Sc₄Fe₂CuTe₄Rh in C2/m, No. 12 / ML-r2SCAN+rVV10 / λ × ρ0: 87 ×10⁻¹⁶ Ω m²
AgAl₂F₇ in Imma, No. 74 / ML-r²SCAN / total magnetic moment per atom: 0.000 μ_B/atom
BaNi₄Ga₆ in P6̄m2, No. 187 / ML-r²SCAN / dip position in the reflection spectrum: 415 nm
Mn₃(SbO₄)₂ in P2₁/c, No. 14 / ML-r2SCAN+U / θD (from mean phonon frequency): 662 K